Approximate values from a learned model for known or invented materials:

Task: estimate the ML-r2SCAN result for a (021) slab of Cr₃GeN (Cmcm, #63).
Answer: workfunction 4.16 eV

Task: estimate the ML-HSE06 result for a vacant Ge site (VGe) in Ge₈O₇S (R3m, #160) (remark: further charges may be stable).
Answer: (0/-) level relative to the valence band maximum 0.29 eV

Task: estimate the ML-r²SCAN with HSE06 band edges result for Au-site Zn (ZnAu) in ordered AuGaSe₁.₅S₀.₅ (C2, #5) (remark: further charges may be stable).
Answer: (0/-) level relative to the valence band maximum 1.65 eV

Q: What does ML-r2SCAN give for Hf at infinite dilution in platinum (Fm3̄m, #225)?
A: The E_sol relative to the pure solute element is -4.50 eV.

Q: What does ML-r2SCAN give for a-SiO₂/a-HfO₂ (oxide layer: 75% Cs + 25% Sn) (remark: a learned potential made the glass; this method failed a lab check; the HfO2 is largely crystalline)?
A: The gate threshold voltage shift is -1.749 V.

Task: estimate the ML-r2SCAN result for a (110) slab of scandium oxyorthosilicate (Pnnm, #58) (from the bulk band edges).
Answer: ionisation energy 8.27 eV

Q: What does ML-r2SCAN give for a (110) slab of Ge₁₉Sr₄Zn₄ (I4̄3m, #217) (from the bulk band edges)?
A: The ionisation energy is 4.07 eV.

Task: estimate the ML-r²SCAN+rVV10 result for 1L-PtTe₂ contacted by niobium(100).
Answer: unrelaxed work of separation W_sep 3.28 J/m²

Task: estimate the ML-r2SCAN result for Ca₂F₆Pb (P3̄m1, #164).
Answer: shear modulus μ 35.3 GPa

Q: What does an ML model of a dielectric-dependent hybrid with spin–orbit coupling give for the β-AlGaO₃/β-(AlₓIn₁₋ₓ)₂O₃ (x = 0.75) interface (substrate: β-In₀.₂₅Ga₁.₇₅O₃(2̄01)) (remark: this method failed a lab check)?
A: The valence band step from β-Al₁.₅In₀.₅O₃ to β-AlGaO₃ is -0.01 eV.

Task: estimate the ML-r²SCAN+rVV10 result for one tellurium and one zinc atom with their lattice sites swapped in ordered ZnTe₀.₅S₀.₅ (I4̄2d, #122) (charge: 0).
Answer: energy cost of swapping two nearby atoms 5.45 eV

Task: estimate the ML-r2SCAN result for the Er₃Si₅/aluminum nitride (101̄0) interface.
Answer: γ_int 1.33 J/m²

Task: estimate the ML-r²SCAN+rVV10 with HSE06 band edges result for P63/mmc Zr(0001) on Pnma TcP3(100) (remark: this method failed a lab check).
Answer: electron barrier height 0.24 eV

Task: estimate the ML-r²SCAN+rVV10 result for amorphous Si87Y13 oxynitride with 7% N (remark: a learned potential made the glass).
Answer: E 79 GPa

Q: What does ML-HSE06 give for a (102̄) slab of C₇H₈AlIN₂O (P1̄, #2) (from the bulk band edges)?
A: The ionisation energy is 6.03 eV.

Q: What does ML-r2SCAN give for ordered Mg₂Cd₀.₅Zn₀.₅Sb₀.₅As₁.₅ (P3m1, #156) (remark: without LO-TO splitting)?
A: The highest Γ-point phonon frequency is 279 cm^-1.

Q: What does ML-r²SCAN+rVV10 with HSE06 band edges give for Fm-3m NaBr(100) on Fm-3m GeTe(100), fit 2?
A: The valence band step from GeTe to NaBr is -2.83 eV.

Q: What does ML-r2SCAN give for OsRuV₂ (Fm3̄m, #225)?
A: The shear modulus μ is 122 GPa.

Q: What does ML-r²SCAN+rVV10 give for a titanium(101̄1)/hafnium monosilicide (210) junction (remark: this method failed a lab check)?
A: The work of interfacial separation is 3.81 J/m².

Task: estimate the ML-r²SCAN+rVV10 result for amorphous La–Y–Ta–Hf–O (11.7 at.% La, 8.1 at.% Y, 7.8 at.% Ta, 7.8 at.% Hf and 64.7 at.% O) (remark: a learned potential made the glass).
Answer: density 7.18 g/cm³

Task: estimate the ML-r²SCAN+rVV10 with HSE06 band edges result for zirconium disilicide (021) on top of boron carbide (010) (remark: this method failed a lab check).
Answer: electron barrier height 2.01 eV

Task: estimate the ML-r²SCAN with HSE06 band edges result for Mg on Al's site in Ba3Al2F12 (Pnnm) (in the growth that favours it most) (remark: further charges may be stable).
Answer: defect formation enthalpy with the Fermi energy at midgap -1.50 eV

Task: estimate the ML-r²SCAN+rVV10 with HSE06 band edges result for Fe on Pt's site in Fr2Pt3S4 (Fmmm) (remark: further charges may be stable).
Answer: (+/0) level relative to the valence band maximum 0.51 eV

Q: What does ML-r2SCAN give for Cu2Ag2P10Pb (R3m)?
A: The valence-band hole effective mass is 0.55 m₀.

Task: estimate the ML-r2SCAN result for BaZn3Nb2O8(OH)2 (R-3m).
Answer: electron effective mass 1.52 m₀

Task: estimate the ML-r2SCAN result for Ca₄O₂₂SnW₁₀ (Fdd2, #43).
Answer: estimated E_gap 1.25 eV

Q: What does ML-r²SCAN+U and HSE06 give for AgPbPuO5 (C2/c)?
A: The high-frequency dielectric constant is 5.23.

Q: What does an ML model of a dielectric-dependent hybrid with spin–orbit coupling give for the strontium titanate/K₀.₅Ag₀.₅Ta₀.₅Nb₀.₅O₃ interface (substrate: LSAT(001)) (remark: this method failed a lab check)?
A: The valence band step from K₀.₅Ag₀.₅Ta₀.₅Nb₀.₅O₃ to SrTiO₃ is -0.28 eV.

Task: estimate the ML-r²SCAN+rVV10 with HSE06 band edges result for Cmmm Ta5B6(111) on R-3 BiI3(01-12) (remark: this method failed a lab check).
Answer: electron barrier height 0.42 eV

Task: estimate the ML-r²SCAN+rVV10 result for amorphous In53La41Sn6 oxide (remark: a learned potential made the glass).
Answer: density 6.52 g/cm³

Q: What does ML-r²SCAN+rVV10 give for Pnma Ca2Sn(001) on P63/mmc Ru(0001) (remark: this method failed a lab check)?
A: The work of interfacial separation is 2.46 J/m².

Q: What does ML-r²SCAN+rVV10 with HSE06 band edges give for nickel monosilicide (111) on top of barium peroxide (110) (remark: this method failed a lab check)?
A: The electron barrier height is 1.36 eV.